phosphorus in copper at 700 K | ML-r2SCAN meta-GGA | Gibbs energy of GB segregation: -0.85 eV
Fe$_{2}$MoAl in P4/mmm, tetragonal | ML-r2SCAN meta-GGA | plasma energy: 3.55 eV
melt-quenched amorphous (ZnO)$_{0.599}$(SnO$_{2}$)$_{0.332}$(Ga$_{2}$O$_{3}$)$_{0.037}$(In$_{2}$O$_{3}$)$_{0.032}$ | ML-r2SCAN+rVV10 (remark: a learned potential made the glass) | ΔE$_{f}$: -1.68 eV atom⁻¹
Ca$_{5}$Sb$_{3}$/β-Ga$_{2}$O$_{3}$(001) Schottky junction | ML-r2SCAN meta-GGA | interfacial energy γ: -2.15 J/m²
Mn$_{3}$Nb$_{6}$Cr$_{3}$Se$_{8}$S$_{3}$ in R-3m, rhombohedral | ML-r2SCAN meta-GGA (remark: without LO-TO splitting) | top zone-centre optical mode: 357 cm-1
Cd$_{6}$Cu$_{3}$Te$_{8}$As$_{3}$S$_{4}$(111) in C2/c, monoclinic | ML-r2SCAN meta-GGA | surface energy σ: 0.30 J/m²
melt-quenched amorphous (HfO$_{2}$)$_{0.516}$(TiO$_{2}$)$_{0.385}$(La$_{2}$O$_{3}$)$_{0.099}$ | ML-r2SCAN+rVV10 (remark: a learned potential made the glass) | ΔE$_{f}$: -3.62 eV atom⁻¹
Tm$_{0.6}$Ti$_{0.4}$O$_{1.7}$/Si$_{3}$Ge | ML-r2SCAN with hybrid band edges (remark: a learned potential made the glass; this method failed a lab check; 4f levels left out) | ΔE$_{c}$ (Tm$_{0.6}$Ti$_{0.4}$O$_{1.7}$ relative to Si$_{3}$Ge): 1.25 eV
Nb$_{3}$AlN in Cmcm, orthorhombic, $\mathrm{v_{N}}$[0], in the nitrogen-rich limit | ML-r2SCANh | defect formation energy: 3.29 eV
TiOs$_{2}$Be(210) in Fm-3m, cubic | ML-r2SCAN meta-GGA | surface energy σ: 2.70 J/m²
Ge$_{24}$PN$_{31}$ in R3m, rhombohedral, $\mathrm{v_{N}}$ | ML-HSE06 hybrid DFT (remark: further charges may be stable) | trap level E$_{t}$ − E$_{v}$ (+1/0): 2.25 eV
Ir in Im-3m, dilute Bi solute | ML-r2SCAN meta-GGA | solution enthalpy referenced to the pure solute element: 2.96 eV
CuPd(110) on TaN(001) (rock salt structure) | ML-r2SCAN+rVV10 (remark: this method failed a lab check) | reversible work per unit area to separate the interface into two free surfaces: 3.08 J/m²
PtAuAl in P-62c, hexagonal | ML-r2SCAN meta-GGA | predicted E$_{g}$: 0.00 eV
Ti$_{2}$InN MAX phase | ML-r2SCAN meta-GGA | mean linear CTE at 300 K: 8.8 10⁻⁶/K
LuYO$_{3}$(010) in Pnma, orthorhombic, from the bulk band edges | ML-HSE06 hybrid DFT | IP: 5.26 eV